Surrogate-model predictions for materials that may not exist (not calculations):

ML-r2SCAN shifted to the HSE06 gap run on triclinic Pb2GeF6 (P-1) finished: refractive index at 589 nm = 1.9